Properties predicted by machine learning for materials that may not exist

[ML-DFT (r2SCAN)] Ba8Zn4MoW3Se24 (201) surface in C2/m, monoclinic: surface formation energy = 0.3 J m⁻²
[ML-r²SCAN with HSE06's shift] non-crystalline Hf0.74P0.2Mg0.06O2.04 (remark: a learned potential made the glass; this method failed a lab check): estimated Tauc band gap = 5.7 eV
[ML-DFT (r2SCAN)] CaPd5In7 in Imm2, (013) surface: surface formation energy = 1.0 J m⁻²
[ML-DFT (r2SCAN)] PuZnWO6 in P3, trigonal: r2SCAN high-frequency relative permittivity = 5.6